Rough figures, taken from calculations and perturbed at random

Crystal, Case, Method, Result
beta-Si3N4, Ti_Si-V_N pair, approximate HSE06, binding energy (positive if they attract) (Ti_Si(-1) + v_N(-2) → Ti_Si–v_N(-3)) 1.27 eV
polar orthorhombic HfO2, nearest-neighbor pair of a H_i interstitial and a nitrogen atom occupying an oxygen site, approximate HSE06, binding energy of the pair in charge state +2 0.43 eV